Values estimated by a neural network:

| compound | symmetry | method | remark | result |
|---|---|---|---|---|
| Na2Ca3Br8 | C2/m | ML-r2SCAN+rVV10 | - | estimated min. direct gap 5.27 eV |
| Mg5Ag2Zn | I4/mcm | ML-r2SCAN meta-GGA | - | lowest-energy plasmon 9.8 eV |
| VMnF7 | P21/m | ML-r2SCAN+U | - | density of states effective mass for electrons 12.6 m₀ |
| Y18Co3Se3S14 | P2/m | ML-r2SCAN meta-GGA | - | imaginary part of the interband dielectric function at 0.75 eV 28.9 |
| orthorhombic B2 Ga6 Hf2 La4 Ru6 Si1 | Fmmm | ML-r2SCAN meta-GGA | - | minimum principal-axis bare plasma energy ħω_p,min 1.97 eV |
| triclinic Ag3 Ge1 S11 Sm5 | P1 | ML-r2SCAN shifted to the HSE06 gap | 4f levels left out | estimated absorption onset relative to the band gap 0.366 eV |
| orthorhombic Ca1 Cu1 Lu1 Se3 | Cmcm | ML-HSE06 hybrid DFT | - | optical birefringence 0.130 |
| tetragonal B1 Mo1 Nd1 | P4/nmm | ML-r2SCAN meta-GGA | - | 400–700 nm absorption cross section per volume of a sphere in water in the small-particle limit 13.5 μm²/μm³ |
| triclinic C17H15PO | P-1 | ML-r2SCAN+rVV10 shifted to the HSE06 gap | - | absorption coefficient at 589 nm from direct transitions 0.0 per μm |
| Li (110) on Sr-terminated SrHfO3 (101) | - | ML-r2SCAN+rVV10 | this method failed a lab check | Young contact angle θY 29 ° |
| triclinic Ba2 Pd4 Si3 Sn2 | P-1 | ML-r2SCAN meta-GGA | - | imaginary part of the interband dielectric function at 1 eV 29.6 |
| In2MgRhO6 | P21/c | ML-r2SCAN shifted to the HSE06 gap | - | optical constant n at 589 nm 2.06 |